# Approximate values from a learned model for materials that may not exist (not first-principles results)

Crystal & Symmetry & Case & Functional & Result \\
\hline
O$_4$RaZn$_3$ & P2/c & (0 0 1) facet, from the bulk band edges & ML-r2SCAN & ionization energy 4.31 eV \\
AlIn$_2$Sc & I4/mmm & (1 0 0) facet & ML-RPBE & DFT-RPBE CO adsorption energy -1.00 eV \\